Surrogate-model predictions

surrogate HSE06 gives the C_i-Ni_i complex in 4H-SiC a stabilization energy of the pair in C_i(+1) + Ni_i(+1) → C_i–Ni_i(+2) of 1.22 eV.
ML-HSE06 gives the La_Hf-O_i complex in monoclinic HfO2 a complex binding energy with E_F at mid-gap of 0.17 eV.
estimated HSE06 predicts that the F-on-O substitution and interstitial Mn on neighbouring sites in alpha-Al2O3 has a charge-conserving binding energy for F_O(+1) + Mn_i(+1) → F_O–Mn_i(+2) of -0.24 eV.
surrogate HSE06 gives Sc replacing a Ga atom next to the Ga vacancy in β-Ga2O3 a binding energy in the neutral charge state of 0 eV.
estimated HSE06 predicts that O at an interstitial site immediately neighbouring the As_Zr substitutional defect in monoclinic ZrO2 [P21/c] has a binding energy with the Fermi level at the conduction band's bottom of -0.61 eV.